Estimates for ideal, clean interfaces

## AgInSe2(110)/TiS2(0001) interface
ML-r²SCAN+rVV10 results
separation work: 0.25 J m⁻²

## LuPd(100)/NbO(110) interface
ML-r²SCAN+rVV10 results
separation work: 2.73 J m⁻²

## ZnSb(001)/Ba2Bi2O5(100) interface
ML-r²SCAN+rVV10 results
separation work: 0.82 J m⁻²

## Pd3Sn(100)/ZrS(001) interface
ML-r²SCAN+rVV10 results
separation work: 1.92 J m⁻²

## LiPd(10-10)/Ti6O(0001) interface
ML-r²SCAN+rVV10 results
separation work: 4.17 J m⁻²

## P6222 NbSi2(0001) on Fd-3m ZrMo2(111)
ML-r²SCAN+rVV10 results
separation work: 4.87 J m⁻²

## InTaO4(010)/tetragonal ZrO2(100) interface
ML-r²SCAN+rVV10 results
separation work: 1.69 J m⁻²

## Al(111)/CaTiO3(001) interface
ML-r²SCAN+rVV10 results
remark: this method failed a lab check: work of separation
separation work: 1.22 J m⁻²

## Pm-3m NbO(100) on Cmcm HfSi2(010)
ML-r²SCAN+rVV10 results
separation work: 3.83 J m⁻²

## MnGa(001)/In(101) interface
ML-r²SCAN+rVV10 results
separation work: 2.39 J m⁻²

## Ir3Si(101)/Mo2C(010) interface
ML-r²SCAN+rVV10 results
separation work: 5.04 J m⁻²

## Th(100)/TaO2(100) interface
ML-r²SCAN+rVV10 results
separation work: 2.1 J m⁻²

## R-3c AlF3(01-12) on Fm-3m MgO(100)
ML-r²SCAN+rVV10 results
separation work: 0.42 J m⁻²

## HfC(100)/Ga2Te5(100) interface
ML-r²SCAN+rVV10 results
remark: this method failed a lab check: work of separation
separation work: 0.6 J m⁻²

## Y(0001) in contact with antifluorite-structured Li2O(110)
ML-r²SCAN+rVV10 results
remark: this method failed a lab check: a work of adhesion's change between two substrates
ideal work of separation (W_sep): 1.46 J m⁻²

## Tl(0001) in contact with Si3N4(0001) (β-silicon nitride type)
ML-r²SCAN+rVV10 results
remark: this method failed its lab check
ideal work of separation (W_sep): 0.75 J m⁻²

## ScAuSn(110)/GaAs(110) interface
ML-r²SCAN+rVV10 results
separation work: 1.4 J m⁻²

## Li(110)/HfIr3(111) interface
ML-r²SCAN+rVV10 results
separation work: 2.84 J m⁻²

## Pm-3m Ti3AlC(111) on 6H SiC(0001)B
ML-r²SCAN+rVV10 results
remark: this method failed a lab check: work of separation
separation work: 5.8 J m⁻²

## P-31m Li2ZrF6(20-21) on Fm-3m KI(100)
ML-r²SCAN+rVV10 results
separation work: 0.17 J m⁻²

## R-3m RbTmO2(0001) on R-3m CuInO2(11-20)
ML-r²SCAN+rVV10 results
separation work: 0.49 J m⁻²

## BiOI(001)/XeF2(101) interface
ML-r²SCAN+rVV10 results
separation work: 0.12 J m⁻²

## NiB(010)/LaYO3(001) interface
ML-r²SCAN+rVV10 results
remark: this method failed a lab check: work of separation
separation work: 1.37 J m⁻²

## Sb2Te(0001)/ZrIr3(111) interface
ML-r²SCAN+rVV10 results
separation work: 2.06 J m⁻²

## Im-3m V(110) on I41/amd ThCl4(101)
ML-r²SCAN+rVV10 results
remark: this method failed a lab check: work of separation
separation work: 1.1 J m⁻²

## Pb(001) in contact with Si3N4(0001) (β-silicon nitride type)
ML-r²SCAN+rVV10 results
remark: this method failed its lab check
ideal work of separation (W_sep): 0.73 J m⁻²

## Co2Al9(001)/Ni(111) interface
ML-r²SCAN+rVV10 results
separation work: 4.15 J m⁻²

## cubic GaN(110)/LuN(100) interface
ML-r²SCAN+rVV10 results
separation work: 1.18 J m⁻²

## NbIr(101)/Li(111) interface
ML-r²SCAN+rVV10 results
separation work: 2.23 J m⁻²

## R-3m Bi3Se4(0001) on Fm-3m TbTe(100)
ML-r²SCAN+rVV10 results
separation work: 0.77 J m⁻²

## Fd-3m Si(111) on Cccm SrGa2Te4(110)
ML-r²SCAN+rVV10 results
separation work: 1.55 J m⁻²

## TmIn3(100)/TiSi(001) interface
ML-r²SCAN+rVV10 results
separation work: 2.18 J m⁻²